Machine-learning estimates, not calculations

With ML-predicted hybrid DFT (HSE06), we obtain for interstitial F next to interstitial N in wurtzite ZnO (space group P63mc) (remark: shallow levels aren't counted) a donor level (0/+1) above E_v of 0.89 eV.